Cs₃Mg₇ (space group No. 65) was studied in ML-PBEsol, where its resistivity ρ at 300 K equals 58 uOhm cm.
Nb6CrGa (space group Pm-3) was studied in ML-r2SCAN, where its resistivity ρ at 300 K equals 58 uOhm cm.
Sc8Nb7P3 (space group P-3) was studied in ML-PBEsol, where its resistivity ρ at 300 K equals 183 uOhm cm.
Ti3NbSn2 (space group Cmmm) was studied in ML-r2SCAN, where its resistivity ρ at 300 K equals 60 uOhm cm.